Predictions of a model fitted to DFT for possibly hypothetical materials (not first-principles results)

HfInNi16Sb5 (space group F-43m) by ML-r²SCAN => daylight through a 10 nm film 28 %
Ca6Cu13Ga4 (space group Im-3m) by ML-r²SCAN => permittivity at 633 nm (ε2) 12
Hf4Mg4InRhAu3C3 (space group P4mm) by ML-r²SCAN => resistivity times mean free path along best axis 16 ×10⁻¹⁶ Ω m²
CaAgPO4 (space group Pnma), for T = 300 K by ML-r²SCAN => heat capacity weighted anharmonic linewidth percent of frequency 4.4